Machine-learning estimates, not calculations

formula, functional, remark, work of separation [J/m2]
monoclinic Ba2Bi2O5 (100) with an orthorhombic NdRhO3 (001) overlayer, ML-predicted r2SCAN+rVV10, -, 1.29
cubic FeCo (110) with a hexagonal VP (10-10) overlayer, ML-predicted r2SCAN+rVV10, -, 3.44
hexagonal Mg (0001) with a hexagonal Ni3N (0001) overlayer, ML-predicted r2SCAN+rVV10, -, 2.96
cubic Fe (110) with a cubic SmRh (111) overlayer, ML-predicted r2SCAN+rVV10, -, 3.4
orthorhombic PdSi (101) with a hexagonal AlTi4N3 (0001) overlayer, ML-predicted r2SCAN+rVV10, -, 4.14
Pm-3m TiRe(111) on Im-3m Ta(110), ML-predicted r2SCAN+rVV10, -, 5.15
I41/amd ZrSiO4(110) on I41/amd LuPO4(110), ML-predicted r2SCAN+rVV10, -, 1.26
monoclinic In2Ge2O7 (010) with a cubic Fe (110) overlayer, ML-predicted r2SCAN+rVV10, this method failed a lab check: work of separation, 1.68
orthorhombic Ba3P4 (010) with a tetragonal YVO4 (100) overlayer, ML-predicted r2SCAN+rVV10, -, 0.76
cubic BaO (100) with a monoclinic TaON (111) overlayer, ML-predicted r2SCAN+rVV10, -, 0.65
rhombohedral La4Ti3O12 (0001) with a hexagonal LaZn5 (0001) overlayer, ML-predicted r2SCAN+rVV10, this method failed a lab check: work of separation, 1.45
rhombohedral CrGeTe3 (0001) with a hexagonal YSi2 (11-20) overlayer, ML-predicted r2SCAN+rVV10, this method failed a lab check: work of separation, 0.66
Im-3m W(110) on P3121 GeO2(10-10), ML-predicted r2SCAN+rVV10, this method failed a lab check: work of separation, 3.35
P4/mmm CoPt(100) on Fm-3m Ag(100), ML-predicted r2SCAN+rVV10, -, 2.82
monoclinic CaTiSiO5 (100) with a hexagonal Sr (10-10) overlayer, ML-predicted r2SCAN+rVV10, this method failed a lab check: work of separation, 1.06
cubic MgO (100) with a monoclinic NdS2 (100) overlayer, ML-predicted r2SCAN+rVV10, -, 0.59